Neural-network predictions (not first-principles results):

ML-r2SCAN+rVV10 with HSE06 band edges run on R-3m RbTbSe2(0001) with a P63/mmc Sr(0001) overlayer (remark: this method failed a lab check; 4f levels left out) finished: electron injection barrier = 2.49 eV
ML-r2SCAN+rVV10 with HSE06 band edges run on P42/mnm FeGa3(101) with a P63/mmc Ti(10-10) overlayer (remark: this method failed a lab check) finished: electron injection barrier = 0.40 eV
ML-r2SCAN+rVV10 with HSE06 band edges run on Fm-3m NdSe(100) on P-4m2 InGaP2(112) [zincblende (110)] (remark: this method failed a lab check; 4f levels left out) finished: electron injection barrier = 0.93 eV
ML-r2SCAN+rVV10 with HSE06 band edges run on Pm-3m Ti3AlN(110) on C2/c LiTa3O8(010) (remark: this method failed a lab check) finished: electron injection barrier = 0.43 eV
ML-r2SCAN+rVV10 with HSE06 band edges run on R-3m CdCl2(0001) with a C2/m Ni3Sn4(001) overlayer (remark: this method failed a lab check) finished: electron injection barrier = 0.42 eV
ML-r2SCAN+rVV10 with HSE06 band edges run on Pm-3n V3Ge(111) on P63/m Si3N4(10-10) (remark: this method failed a lab check) finished: electron injection barrier = 3.23 eV
ML-r2SCAN+rVV10 with HSE06 band edges run on P31c Ge3N4(10-10) with a Cmce Ga(001) overlayer (remark: this method failed a lab check) finished: electron injection barrier = 1.88 eV
ML-r2SCAN+rVV10 with HSE06 band edges run on I4/mmm Bi2O2Se(101) with a P63/mmc CrSb(10-11) overlayer (remark: this method failed a lab check) finished: electron injection barrier = -0.60 eV
ML-r2SCAN+rVV10 with HSE06 band edges run on I-42m Ag2BaGeS4(001) with a Pnma Fe3C(110) overlayer (remark: this method failed a lab check) finished: electron injection barrier = 0.81 eV
ML-r2SCAN+rVV10 with HSE06 band edges run on F-43m ZrCoSb(110) with a P63/mmc Ti(10-11) overlayer (remark: this method failed a lab check) finished: electron injection barrier = 0.49 eV
ML-r2SCAN+rVV10 with HSE06 band edges run on Im-3 IrSb3(110) with a R-3m As(0001) overlayer (remark: this method failed a lab check) finished: electron injection barrier = 0.67 eV
ML-r2SCAN+rVV10 with HSE06 band edges run on R-3m MgAl2Se4(0001) with a Fm-3m Au(111) overlayer (remark: this method failed a lab check) finished: electron injection barrier = 0.90 eV
ML-r2SCAN+rVV10 with HSE06 band edges run on R-3m PdCoO2(0001) on P-6m2 InSe(0001) (remark: this method failed a lab check) finished: electron injection barrier = 0.25 eV
ML-r2SCAN+rVV10 with HSE06 band edges run on P63/mmc Zr2InN(0001) on I4/mmm Ba2ZnN2(110) (remark: this method failed a lab check) finished: electron injection barrier = -0.04 eV
ML-r2SCAN+rVV10 with HSE06 band edges run on P63/mmc MnSb(10-10) on Pa-3 MgTe2(110) (remark: this method failed a lab check) finished: electron injection barrier = 0.81 eV
ML-r2SCAN+rVV10 with HSE06 band edges run on Fm-3m AgBr(100) with an I4/mmm Mn2Au(103) overlayer (remark: this method failed a lab check) finished: electron injection barrier = 0.71 eV
ML-r2SCAN+rVV10 with HSE06 band edges run on Fm-3m Au(110) on P6322 BaAl2O4(10-10) (remark: this method failed a lab check) finished: electron injection barrier = 2.92 eV
ML-r2SCAN+rVV10 with HSE06 band edges run on Pca21 Bi2MoO6(110) with a P63/mmc Be(0001) overlayer (remark: this method failed a lab check) finished: electron injection barrier = 0.21 eV
ML-r2SCAN+rVV10 with HSE06 band edges run on P-3m1 CaMg2N2(0001) with a P-62m TaN(10-10) overlayer (remark: this method failed a lab check) finished: electron injection barrier = 1.29 eV
ML-r2SCAN+rVV10 with HSE06 band edges run on Im-3m Ta(110) on Fm-3m NaH(100) (remark: this method failed a lab check) finished: electron injection barrier = 0.80 eV
ML-r2SCAN+rVV10 with HSE06 band edges run on F-43m CdS(110) with a Pnma ZrPtGe(001) overlayer (remark: this method failed a lab check) finished: electron injection barrier = 0.00 eV
ML-r2SCAN+rVV10 with HSE06 band edges run on Im-3m K(100) on Pa-3 MgTe2(100) (remark: this method failed a lab check) finished: electron injection barrier = 0.46 eV
ML-r2SCAN+rVV10 with HSE06 band edges run on Im-3m Fe(110) on Pnna BiTaO4(010) (remark: this method failed a lab check) finished: electron injection barrier = 1.48 eV
ML-r2SCAN+rVV10 with HSE06 band edges run on I4/mmm In(001) on Fm-3m BaTe(100) (remark: this method failed a lab check) finished: electron injection barrier = 0.70 eV